{"formula": "LiGeF5", "sg": "C2/c, no. 15", "xc": "ML-DFT-r2SCAN", "predicted least direct gap [eV]": 6.69}
{"formula": "Ba2CeO4", "sg": "Pbam, no. 55", "case": "absolute temperature 300 K", "xc": "ML-DFT-r2SCAN", "lattice thermal conductivity [W/(m K)]": 4.1}
{"formula": "Ag3TePdRh3", "sg": "P4/mmm, no. 123", "xc": "ML-DFT-r2SCAN", "reflectance (450 nm) [%]": 54.7}
{"formula": "CsPbPuCl6", "sg": "P1", "xc": "ML-DFT-r2SCAN", "r2SCAN gap without the coupling [eV]": 1.43}
{"formula": "a-Pb0.38Te0.36Ba0.26O1.36", "xc": "ML-r2SCAN+rVV10", "remark": "a learned potential made the glass", "mean bond length [Å]": 2.410}
{"formula": "Cr8Co", "sg": "I4/mmm, no. 139", "case": "neutral Co vacancy defect, in the cobalt-rich limit", "xc": "ML-DFT-r2SCAN", "change of net moment [μB]": 0.31}
{"formula": "Zr2Cu4Sn3Pt6", "sg": "Fmmm", "xc": "ML-DFT-r2SCAN", "lowest plasma frequency [eV]": 2.43}
{"formula": "TiTaVRh", "sg": "P4mm, no. 99", "case": "neutral Ta vacancy defect, in the tantalum-rich limit", "xc": "ML-DFT-r2SCAN", "change of net moment [μB]": 0.06}